## Ba2ZrS4 (110)/LaCuO2 (01-12) interface
ML-r2SCAN+rVV10 results
remark: this method failed a lab check
ideal work of separation: 0.78 J/m2

## CdZnTe2 (001) [zincblende (100)]/TlAlF4 (001) interface
ML-r2SCAN+rVV10 results
remark: this method failed a lab check
ideal work of separation: 0.27 J/m2

## Pd4S (110)/GaSb (110) interface
ML-r2SCAN+rVV10 results
remark: this method failed a lab check
ideal work of separation: 2.58 J/m2

## C2/c BiVO4(110) on Pnnm CaBr2(010)
ML-r2SCAN+rVV10 results
remark: this method failed a lab check
ideal work of separation: 0.52 J/m2

## Sb (0001)/DyNiSb (110) interface
ML-r2SCAN+rVV10 results
remark: this method failed a lab check
ideal work of separation: 1.20 J/m2

## Na2S (111)/cubic TaN (100) interface, coincidence cell 2
ML-r2SCAN+rVV10 results
remark: this method failed a lab check
ideal work of separation: 0.53 J/m2

## Fm-3m LiF(100) on Pm-3m HoTl(100)
ML-r2SCAN+rVV10 results
remark: this method failed a lab check
ideal work of separation: 0.81 J/m2

## CuAu3 (111)/La2SiO5 (100) interface
ML-r2SCAN+rVV10 results
remark: this method failed a lab check
ideal work of separation: 0.84 J/m2

## RuSb2 (010)/AlB2 (10-12) interface
ML-r2SCAN+rVV10 results
remark: this method failed a lab check
ideal work of separation: 1.63 J/m2

## Nb5Se4 (100)/rhombohedral CuAlO2 (01-12) interface
ML-r2SCAN+rVV10 results
remark: this method failed a lab check
ideal work of separation: 0.46 J/m2

## ThOS (001)/SnSe (100) (Pnma) interface
ML-r2SCAN+rVV10 results
remark: this method failed a lab check
ideal work of separation: 0.37 J/m2

## Cu3Sn (100)/Ca3SiO (001) interface
ML-r2SCAN+rVV10 results
remark: this method failed a lab check
ideal work of separation: 1.32 J/m2

## P21/m ZrS3(001) on F-43m ZnSe(110)
ML-r2SCAN+rVV10 results
remark: this method failed a lab check
ideal work of separation: 0.25 J/m2

## HfSi2 (010)/GeS (001) interface
ML-r2SCAN+rVV10 results
remark: this method failed a lab check
ideal work of separation: 1.66 J/m2

## P4/mmm NbIr(101) on Fm-3m CaF2(111)
ML-r2SCAN+rVV10 results
remark: this method failed a lab check
ideal work of separation: 0.85 J/m2

## P63/mmc Co(10-10) on P4mm BaTiO3(100), fit 3
ML-r2SCAN+rVV10 results
remark: this method failed a lab check
ideal work of separation: 1.89 J/m2

## TiAlN2 (001) [rock salt (100)]/NiSb2 (010) interface
ML-r2SCAN+rVV10 results
remark: this method failed a lab check
ideal work of separation: 1.46 J/m2

## P-62m Yb3Si5(10-11) on Cmce Ba5Sb4(100)
ML-r2SCAN+rVV10 results
remark: this method failed a lab check
ideal work of separation: 1.29 J/m2

## cubic CdSe (110)/NiSi2 (111) interface
ML-r2SCAN+rVV10 results
remark: this method failed a lab check
ideal work of separation: 0.85 J/m2

## SbI3 (0001)/Si (110) interface, coincidence cell 2
ML-r2SCAN+rVV10 results
remark: this method failed a lab check
ideal work of separation: 0.55 J/m2

## TiN (100)/Cu2ZnSiS4 (110) interface
ML-r2SCAN+rVV10 results
remark: this method failed a lab check
ideal work of separation: 0.64 J/m2

## Mg (0001)/Te2O5 (001) interface
ML-r2SCAN+rVV10 results
remark: this method failed a lab check
ideal work of separation: 3.85 J/m2

## TiO2 (112) (I41/amd)/Nb2B (211) (I4/mcm) interface, coincidence cell 3
ML-r2SCAN+rVV10 results
remark: this method failed a lab check
ideal work of separation: 2.44 J/m2

## PtCoO2 (0001)/WN (0001) interface, coincidence cell 2
ML-r2SCAN+rVV10 results
remark: this method failed a lab check
ideal work of separation: 6.96 J/m2